{"formula": "CaIn2O4", "sg": "P21/m", "case": "Ca migration by the vacancy mechanism, charge: 2, path: the easiest", "xc": "ML-HSE06 on a learned potential's paths", "activation barrier for hopping [eV]": 1.27}
{"formula": "cubic Lu3CuN", "sg": "Pm-3m, No. 221", "case": "Cu interstitial migration, path: the easiest", "xc": "ML-r2SCAN on a learned potential's paths", "activation barrier for hopping [eV]": 0.56}
{"formula": "orthorhombic NbB", "sg": "Cmcm, No. 63", "case": "B vacancy migration, path: the easiest", "xc": "ML-r2SCAN on a learned potential's paths", "activation barrier for hopping [eV]": 1.61}
{"formula": "triclinic Ca2Ga2As5H6Ru4", "sg": "P1, No. 1", "case": "H interstitial migration, path: the easiest", "xc": "ML-r2SCAN on a learned potential's paths", "activation barrier for hopping [eV]": 0.64}
{"formula": "monoclinic Ca4Cu2Ru2WO13", "sg": "P21/c, No. 14", "case": "Ru vacancy migration, ion charge: 2, path: the easiest", "xc": "ML-r2SCAN on a learned potential's paths", "activation barrier for hopping [eV]": 2.68}
{"formula": "monoclinic Na3ScCr2S6", "sg": "C2/m, No. 12", "case": "Na interstitial migration, ion charge: 3, path: the easiest", "xc": "ML-HSE06 on a learned potential's paths", "activation barrier for hopping [eV]": 0.38}
{"formula": "tetragonal Gd4Ag3O8", "sg": "I4/mmm, No. 139", "case": "Gd interstitial migration, ion charge: 3, path: the easiest", "xc": "ML-HSE06 on a learned potential's paths", "activation barrier for hopping [eV]": 1.87}
{"formula": "hexagonal InV3O9", "sg": "P-6c2, No. 188", "case": "vanadium vacancy migration, ion charge: 1, path: the easiest", "xc": "ML-HSE06 on a learned potential's paths", "activation barrier for hopping [eV]": 1.78}
{"formula": "Ag2WTe4O12", "sg": "C2/c", "case": "Te migration by the interstitial mechanism, charge: 2, path: the easiest", "xc": "ML-HSE06 on a learned potential's paths", "activation barrier for hopping [eV]": 0.63}
{"formula": "monoclinic Ba2Ni(OH)6", "sg": "P21/c, No. 14", "case": "H vacancy migration, ion charge: 2, path: the easiest", "xc": "ML-r2SCAN+U on a learned potential's paths", "activation barrier for hopping [eV]": 0.75}
{"formula": "cubic In3AlAs4", "sg": "P-43m, No. 215", "case": "Al interstitial migration, ion charge: 3, path: the easiest", "xc": "ML-HSE06 on a learned potential's paths", "activation barrier for hopping [eV]": 1.31}
{"formula": "orthorhombic La3Ag2Sn", "sg": "Cmmm, No. 65", "case": "La vacancy migration, path: the easiest", "xc": "ML-r2SCAN on a learned potential's paths", "activation barrier for hopping [eV]": 0.50}
{"formula": "Cs3SbS4·H2O", "sg": "P21/c", "case": "O migration by the vacancy mechanism, charge: -2, path: the easiest", "xc": "ML-r2SCAN on a learned potential's paths", "activation barrier for hopping [eV]": 0.80}
{"formula": "hexagonal Ag", "sg": "P63/mmc, No. 194", "case": "Ag interstitial migration, path: the easiest", "xc": "ML-r2SCAN on a learned potential's paths", "activation barrier for hopping [eV]": 0.05}
{"formula": "tetragonal Zr2GaTe3O", "sg": "P-421m, No. 113", "case": "Te vacancy migration, path: the easiest", "xc": "ML-r2SCAN+rVV10 on a learned potential's paths", "activation barrier for hopping [eV]": 1.07}
{"formula": "cubic Mg2OS", "sg": "Pa-3, No. 205", "case": "O interstitial migration, path: the easiest", "xc": "ML-r2SCAN on a learned potential's paths", "activation barrier for hopping [eV]": 0.70}